# Approximate values from a learned model for real and hypothetical materials

compound; symmetry; method; remark; result
amorphous Zr66Sr34 oxide; -; ML-r2SCAN; a learned potential made the glass; DC dielectric constant 18.8
Na9Tl3Ga3Te6O22; P-3; ML-r2SCAN; -; effective hole mass 6.6 m₀
a-Hf0.8Lu0.2O1.9 on gallium nitride; -; ML-r2SCAN with hybrid band edges; "a learned potential made the glass; this method failed a lab check"; conduction-band offset ΔEc (Hf0.8Lu0.2O1.9 relative to GaN) 1.84 eV
Pt in hcp Co at 450 K; -; ML-r2SCAN; -; GB segregation free energy -0.25 eV
Ti2AgGa3; Imm2; ML-r2SCAN; -; bare plasma frequency ωpl 2.34 eV
K2Rb4Po3As2Au3; P42/m; ML-r2SCAN+rVV10; -; estimated band gap Eg 0.93 eV
1L bismuth telluride in contact with chromium (110); -; ML-r2SCAN+rVV10; -; unrelaxed W_sep 3.39 J/m²
AuInSe2; C2/m; ML-r2SCAN+rVV10; -; ΔHf -0.40 eV/atom